Machine-learning estimates, not calculations

## zinc-blende InP, C_P–V_P complex carrying total charge -2
estimated HSE06 results
migration barrier: 2.22 eV

## α-Al2O3, interstitial Ru atoms, q = 0
ML-predicted r2SCAN results
migration barrier: 2.46 eV

## LiTaO3 (R3c), Mn atom at an interstitial site with charge +1, rhombohedral
ML-predicted r2SCAN results
long-range migration barrier: 1.12 eV

## ZnTe, Ga_i carrying total charge +3, zinc-blende
ML-r2SCAN results
migration barrier: 0.97 eV

## CaF2, N_int carrying total charge 0, fluorite-type
ML-r2SCAN results
migration energy: 0.56 eV

## Cu2O (Pn-3m), Pd(i), q = +2, cuprite
ML-r2SCAN results
rate-limiting migration barrier: 0.83 eV

## C (Fd-3m), Ga_i [+3], diamond-cubic
estimated r2SCAN results
hopping barrier for long-range diffusion: 2.36 eV

## SiC, Co on the C site paired with a C vacancy in the 0 charge state, 4H
ML-predicted r2SCAN results
hopping barrier for long-range diffusion: 4.2 eV